Wherever a method is named below, the value is a machine-learned estimate of what it would give, not a calculation or measurement. Some random noise has been added.

For the Nb(110)/fluorite-type CaF2(111) interface after the addition of O at a dose of 3.1e14 cm^-2 (remark: not checked against measurements), the relaxed interfacial work of separation expected from ML-estimated r2SCAN is 0.72 J/m².
For the film-substrate work of separation (including relaxation, with the impurity remaining on the surface where it is more stable) of a film of TiAl(101) on orthorhombic perovskite-type CaZrO3(001) with F at 3.3 atoms per nm² at the interface (remark: not checked against measurements), ML-estimated r2SCAN yields 1.2 J/m².
At the ML-estimated r²SCAN+rVV10 level, the relaxed film-substrate work of separation for Ru(0001)/HfO2(001) (baddeleyite type) with N impurities at 5.1e14 cm⁻² between film and substrate (remark: this method failed a lab check: a work of adhesion's change between two substrates) is 1.73 J/m².
With ML-estimated r2SCAN, the separation energy per unit area (after relaxation, impurity kept on the side that minimizes the energy) for a film of Ag(111) on rutile-type RuO2(101) with a sheet density of 3.1e14 F atoms per cm² at the interface (remark: not checked against measurements) is 0.99 J/m².
Checked the ML-estimated r2SCAN relaxed separation work (lower of the values for leaving the impurity on the film or on the substrate) for a layer of Be(0001) on a substrate of Nb-ended aluminium diboride-type NbB2(0001) with an amount of B equivalent to 0.46 ML sandwiched between them (remark: not checked against measurements) and got 4.1 J/m².
Using ML-estimated r2SCAN, we find that the impurity-modified work of separation for La(111)/W-ended tungsten carbide-type WC(0001) with an amount of F equivalent to 1.14 ML between film and substrate (remark: not checked against measurements) is about 1.91 J/m².
Question: For the Ir(111)/CuAl2-type Ni2B(101) interface after the addition of 5.2 atoms/nm² of B (remark: not checked against measurements), what is the relaxed separation work in ML-estimated r2SCAN? Answer: 4.00 J/m².
[ML-estimated r²SCAN+rVV10] The work of separation (relaxed, with the impurity staying on whichever surface gives the lower energy) for rock salt-type TiN(110) covered first with B at 1/4 monolayer coverage and then with Ag(001) (remark: this method has passed no lab check, and failed one on pairs that react) is about 1.7 J/m².
ML-estimated r2SCAN predicts the work of adhesion (energy per area to part the interface into relaxed surfaces, leaving the impurity where the energy is lower) for the RuAl(110)/MnP-type NiGe(011) junction incorporating a sheet density of 1.3e15 B atoms per cm² (remark: not checked against measurements) to be about 2.38 J/m².
The relaxed separation energy per unit area obtained with ML-estimated r²SCAN+rVV10 for the interface between CuPd(110) and SiO2(111) (α-cristobalite type) containing N at a coverage of 0.44 ML (remark: this method failed a lab check: a work of adhesion's change between two substrates) is about 0.97 J/m².
In ML-estimated r2SCAN, the relaxed adhesion energy (work per area to split the interface, minimized over which surface keeps the impurity) associated with Mo(110)/TaN-ended ε-Fe2N-type Ta2N(11-21) with F at a coverage of 1/2 ML between film and substrate (remark: not checked against measurements) is about 0.9 J/m².
The ML-estimated r²SCAN+rVV10 number for the interfacial work of separation (both surfaces relaxed, impurity retained by the one that binds it more strongly) of Ni(111) on scheelite-type SrMoO4(001) with S at an areal density of 6.9 nm^-2 where the two meet (remark: this method failed a lab check: a work of adhesion's change between two substrates) is 0.40 J/m².
For the Pd(111)/tungsten carbide-type MoC(10-10) junction incorporating 7.3 atoms of S per square nanometre (remark: this method has passed no lab check, and failed one on pairs that react), the work of separation after relaxation at the ML-estimated r²SCAN+rVV10 level of theory is 1.5 J/m².
We consider the NiAl(110)/Co2Si-type Ni2Si(210) interface after the addition of Cl at a coverage of 0.45 ML (remark: this method has passed no lab check, and failed one on pairs that react), for which the ML-estimated r²SCAN+rVV10 relaxed adhesion energy (work per area to split the interface, minimized over which surface keeps the impurity) is about 0.7 J/m².
Here the impurity-modified work of separation for FeB-type HfSi(210) coated with Sn(100), with 11.3 atoms of F per square nanometre at the boundary (remark: this method has passed no lab check, and failed one on pairs that react) is given by ML-estimated r²SCAN+rVV10 as about 0.5 J/m².
The value we adopt for the ML-estimated r²SCAN+rVV10 impurity-modified work of separation of Pt(111) deposited over S at a dose of 1.4e15 cm^-2 on rutile-type RuO2(100) (remark: this method has passed no lab check, and failed one on pairs that react) is 0.8 J/m².
Question: For Ta(110) on BaO-ended cubic perovskite-type BaTiO3(001) with 8.4 atoms/nm² of S trapped beneath the film (remark: this method failed a lab check: a work of adhesion's change between two substrates), what is the relaxed separation work (lower of the values for leaving the impurity on the film or on the substrate) in ML-estimated r²SCAN+rVV10? Answer: about 0.89 J/m².
